These calculated values have been blurred a little, so none is exact

{"compound": "α-quartz SiO2", "space_group": "P3221", "system": "substitutional C on the O site in the first coordination shell of a single B atom replacing Si", "method": "approximate HSE06", "remark": "B_Si–C_O(-3) has rearranged away from the named sites; B_Si–C_O(-3) may not be converged", "fixed-charge binding energy for B_Si(-1) + C_O(-2) → B_Si–C_O(-3) [eV]": -1.42}
{"compound": "wurtzite GaN", "system": "V_Ga defect immediately neighbouring the In-on-Ga substitution", "method": "approximate HSE06", "remark": "In_Ga–v_Ga can rearrange into a lower defect", "defect-pair binding energy for In_Ga(0) + v_Ga(-2) → In_Ga–v_Ga(-2) [eV]": 0.13}
{"compound": "4H-SiC", "system": "gallium replacing a silicon atom beside gallium in place of one silicon atom", "method": "approximate HSE06", "complex binding energy with E_F at the valence band's top [eV]": 0.58}
{"compound": "Hf0.5Zr0.5O2 in hafnia's polar orthorhombic form, with Hf and Zr in alternate (001) planes", "system": "lanthanum in place of one hafnium atom paired with a magnesium atom occupying a hafnium site", "method": "approximate HSE06", "remark": "the host may rearrange around La_Hf–Mg_Hf(+1); the host may rearrange around Mg_Hf(+1); a lower state of Mg_Hf(+1) may be missing", "energy lowering upon pairing, La_Hf(0) + Mg_Hf(+1) → La_Hf–Mg_Hf(+1) [eV]": 1.03}
{"compound": "α-Al2O3", "system": "La_Al-Mg_Al complex", "method": "approximate HSE06", "transition level above valence band (0/-1) [eV]": 1.71}
{"compound": "orthorhombic Si2N2O", "system": "P at a site normally held by Si next to the F_O substitutional defect", "method": "approximate HSE06", "fixed-charge binding energy (q = 0) [eV]": 2.02}
{"compound": "Y2O3", "system": "-3 state of vacancy-assisted La on Y sites (with V_Y), bixbyite", "method": "approximate HSE06", "migration barrier (in all three dimensions) [eV]": 2.96}
{"compound": "In2O3", "space_group": "Ia-3", "system": "Cu_i [+2], bixbyite, unpaired electrons: 1", "method": "approximate r2SCAN", "hopping barrier for long-range diffusion (in all three dimensions) [eV]": 0.65}